niobium dinitride (space group No. 191) / ML-DFT-r2SCAN / bulk modulus B_0: 279 GPa
Fm-3m NbN(100) on P-6m2 TaN(10-10) / ML-r2SCAN+rVV10 (remark: this method failed a lab check) / W_sep: 2.59 J m⁻²